According to ML-r2SCAN+rVV10, the ordered In2Se0.5S2.5 (0001) surface (P3m1) has an ionization energy of 6.6 eV. At the ML-r2SCAN+rVV10 level, the Cs1 Nd1 O2 (10-14) surface (R-3m) (remark: 4f levels left out) shows an ionization energy of 3.4 eV. At the ML-r²SCAN level, the Al1 As3 In2 Mg1 S2 Zn1 (10-17) surface (R3m) shows an ionization energy of 5.3 eV. According to ML-r²SCAN, the I1 Na3 S1 (101) surface (Pnma) has an ionization energy of 4.3 eV. According to ML-r²SCAN, the O6 Tb2 Te1 (11-2) surface (C2/c) (remark: 4f levels left out) has an ionization energy of 6.7 eV. According to ML-r²SCAN, the O8 Pt1 Si3 (010) surface (Immm) has an ionization energy of 7.4 eV. According to ML-r²SCAN, the (11-1) surface of TiCO4 (P2/c) has an ionization energy of 7.9 eV. According to ML-r²SCAN, the Hf1 Mg4 N4 (10-1) surface (P-1) has an ionization energy of 4.0 eV. At the ML-r²SCAN level, the Cr2 O5 Ti1 (110) surface (Cmcm) shows an ionization energy of 5.4 eV. According to ML-r²SCAN, the (10-2) surface of Cs4MgBi2 (P21/c) has an ionization energy of 2.1 eV. At the ML-RPBE level, the (103) surface of MnRh2Te2Se2 (C2/m) shows an ionization energy of 4.9 eV. According to ML-r²SCAN, the α-magnesium orthogermanate (100) surface has an ionization energy of 6.0 eV. According to ML-r2SCAN+rVV10, the Ge2 N4 Zr1 (0001) surface (P-3m1) has an ionization energy of 6.8 eV. According to ML-r²SCAN, the (0001) surface of Cu3ScSe3 (R-3) has an ionization energy of 5.1 eV. According to ML-r2SCAN+rVV10, the (10-10) surface of Rb2TeSe3 (P321) has an ionization energy of 4.5 eV. According to ML-r2SCAN+rVV10, the (20-1) surface of Ge2Sb2Te5S5 (C2/m) has an ionization energy of 5.2 eV. At the ML-r2SCAN+rVV10 level, the ordered Hg0.75Zn0.25Te (100) surface (P-43m) shows an ionization energy of 5.2 eV. According to ML-r²SCAN, the O16 Si5 Tl12 (211) surface (I23) has an ionization energy of 5.0 eV. According to ML-r²SCAN, the (010) surface of Ca2Y2Sc4PaN9 (P-1) has an ionization energy of 3.2 eV. At the ML-r²SCAN level, the O6 Si2 Zr1 (10-10) surface (P-31m) shows an ionization energy of 7.6 eV. At the ML-r2SCAN+rVV10 level, the Li5 O5 Pa1 (110) surface (C2/m) shows an ionization energy of 5.0 eV. At the ML-r²SCAN level, the As2 K3 Y1 (221) surface (Cmce) shows an ionization energy of 2.4 eV. At the ML-r²SCAN level, the Fe-langasite Sr3Fe3TaSi2O14 (10-10) surface shows an ionization energy of 5.8 eV. At the ML-r2SCAN+rVV10 level, the As1 H4 Na2 O14 Sb5 (100) surface (Pm) shows an ionization energy of 6.1 eV.